Predictions of a model fitted to DFT for real and hypothetical materials.

ML-r²SCAN+rVV10 predicts that the SrO$_{2}$In$_{2}$(101) surface (space group I4/mmm) has a vacuum work function of 3.44 eV.

ML-DFT (r2SCAN) predicts that ScS$_{5}$Ga$_{2}$ (space group I4/mmm) has an E$_{form}$ of -0.98 eV/atom.